Machine-learning estimates, not calculations

According to ML-r2SCAN+rVV10, P4/mmm TaRu (110) on P6_3/mmc Mg (0001) has a work of separation per unit area of 2.79 J/m².
At the ML-r2SCAN+rVV10 level, Pm-3m RuAl (100) on I4/mmm La2O2Te (101) (remark: this method failed a lab check: work of separation) shows a work of separation per unit area of 1.67 J/m².
According to ML-r2SCAN+rVV10, Pbam Y4C5 (100) on P2_1/m TaSe3 (10-1) has a work of separation per unit area of 1.59 J/m².
According to ML-r2SCAN+rVV10, Ibam Ti6Ge5 (011) on Fm-3m Pt (111) has a work of separation per unit area of 4.94 J/m².
According to ML-r2SCAN+rVV10, Fd-3m Si (111) on Fm-3m Li2O (111) has a work of separation per unit area of 1.14 J/m².
At the ML-r2SCAN+rVV10 level, Ce(111) on TiC(110) (rock salt structure) (remark: this method has passed no lab check, and failed one on pairs that react) shows an interface separation energy of 4.06 J/m².
At the ML-r2SCAN+rVV10 level, Fm-3m Cu(111) on I4/mcm W2B(101) shows a work of separation per unit area of 3.84 J/m².
At the ML-r2SCAN+rVV10 level, P-42_1c Pd4S (100) on Pm-3m TiTc (110) shows a work of separation per unit area of 4.57 J/m².
According to ML-r2SCAN+rVV10, Pm-3m TbHg(111) on R-3c Ga2O3(10-11) (remark: this method failed a lab check: work of separation) has a work of separation per unit area of 3.34 J/m².
At the ML-r2SCAN+rVV10 level, Cr (110) deposited on NbSi2 (0001) (remark: this method has passed no lab check, and failed one on pairs that react) shows an interface separation energy of 4.41 J/m².
At the ML-r2SCAN+rVV10 level, NiAl (110) deposited on Li2SiO3 (100) (remark: this method failed a lab check: a work of adhesion's change between two substrates) shows an interface separation energy of 0.55 J/m².
According to ML-r2SCAN+rVV10, P6_3/mmc Ti (10-10) on P6_3/mmc NiAs (10-11) has a work of separation per unit area of 4.14 J/m².
At the ML-r2SCAN+rVV10 level, P-6m2 WC (10-10) on Pm-3m FeNi3 (100) shows a work of separation per unit area of 5.23 J/m².
According to ML-r2SCAN+rVV10, Pnma Co2Si (100) on P2_1/m TaS3 (10-1) has a work of separation per unit area of 2.04 J/m².
At the ML-r2SCAN+rVV10 level, P63/mmc AlTi4N3(0001) on Fm-3m YH2(110) shows a work of separation per unit area of 2 J/m².
According to ML-r2SCAN+rVV10, Fm-3m Pt (100) on Pm-3m NdHg (111) has a work of separation per unit area of 4.21 J/m².
At the ML-r2SCAN+rVV10 level, Fm-3m TiC (100) on P4_2/mnm FeGa3 (001) (remark: this method failed a lab check: work of separation) shows a work of separation per unit area of 2.13 J/m².
At the ML-r2SCAN+rVV10 level, Fm-3m PbS(100) on Fd-3m ZnRh2O4(100) shows a work of separation per unit area of 1.42 J/m².
At the ML-r2SCAN+rVV10 level, Fm-3m Yb (100) on Fm-3m PaAs (100) shows a work of separation per unit area of 1.48 J/m².
At the ML-r2SCAN+rVV10 level, P63/mmc MnAs(10-10) on P21/c Pb2O3(100) (remark: this method failed a lab check: work of separation) shows a work of separation per unit area of 1.44 J/m².
According to ML-r2SCAN+rVV10, R-3m KErS2 (0001) on Fm-3m Mg2Ge (111) has a work of separation per unit area of 0.29 J/m².
According to ML-r2SCAN+rVV10, I4/mmm SrGa4 (103) on P6_3/mcm Y5Ge3 (10-10) has a work of separation per unit area of 1.85 J/m².
According to ML-r2SCAN+rVV10, Pnma PtSi (100) on P6_3/mmc SrIn2P2 (0001) (remark: this method failed a lab check: work of separation) has a work of separation per unit area of 2.31 J/m².
At the ML-r2SCAN+rVV10 level, P6_3/mmc Cd (0001) on Pnma Cr3C (010) shows a work of separation per unit area of 2.82 J/m².
According to ML-r2SCAN+rVV10, I4_1/a CaWO4 (101) on Pna2_1 ZnSiN2 (100) has a work of separation per unit area of 1.36 J/m².
According to ML-r2SCAN+rVV10, P-4m2 AlGaAs2 (001) [zincblende (100)] on F-43m BN (100) has a work of separation per unit area of 1.34 J/m².
According to ML-r2SCAN+rVV10, F-43m CdTe (110) on P6_3/mmc LiO (10-12) has a work of separation per unit area of 0.79 J/m².
According to ML-r2SCAN+rVV10, Im-3m Nb (100) on Pm-3m K3AuO (100) (remark: this method failed a lab check: work of separation) has a work of separation per unit area of 1.09 J/m².
According to ML-r2SCAN+rVV10, Pm-3m FeCo(110) on C2/m NbTe2(20-1) has a work of separation per unit area of 1.53 J/m².
According to ML-r2SCAN+rVV10, P6_3/mmc V2AlC (0001) on Pnma SrZnO2 (001) (remark: this method failed a lab check: work of separation) has a work of separation per unit area of 3.58 J/m².
According to ML-r2SCAN+rVV10, P42/m La2Pd2O5(100) on Fm-3m CaF2(111) has a work of separation per unit area of 0.68 J/m².
At the ML-r2SCAN+rVV10 level, Pm-3m NdHg (110) on P-42_1c Pd4S (110) shows a work of separation per unit area of 3.45 J/m².